Estimates, from a fitted model

Columns: ML-estimated lattice thermal conductivity [W m⁻¹ K⁻¹]; ML-estimated coefficient of thermal conductivity [W/(m K)]
Si0.765Sn0.085NiAs: 6.0 18
Sn0.7Fe3P0.3 (tin iron phosphide): 2.45 9
EuSn2Sb2 (europium tin antimonide): 1.66 3.6
CdCuSe2 (cadmium copper selenide): 3.25 3.3
SiSbTe2.92O0.08 (R-3, #148): 0.81 0.74
ZnCoSb (zinc cobalt antimonide): 3.35 19
Ag2HgSnTe4: 0.51 0.80
VSiRu2: 11.0 21
TeOsSe2: 5.1 6.1
Sn2CuPrTe6As4: 0.68 0.62
MnCuAs0.82P0.18: 2.72 2.5
Ca0.4Sr0.6Hg2 intermetallic: 1.00 17
CrGeSe3: 3.65 2.8
KInAs2 (potassium indium arsenide): 1.14 1.5
Dy2Sr3P4S16: 0.87 1.0
SiSbSe3 (R-3, #148): 1.37 1.2
Ca0.6Eu0.4Nd2S4: 1.47 1.2
LiBaCS3: 1.12 1.1
Tb3O: 4.39 4.3
ZnCuP (zinc copper phosphide): 2.14 2.9
Ce3P4: 3.93 2.1
CaAg4As2: 0.70 9
YbCoSb (ytterbium cobalt antimonide): 3.68 3.9
GaGeTe3: 1.37 1.0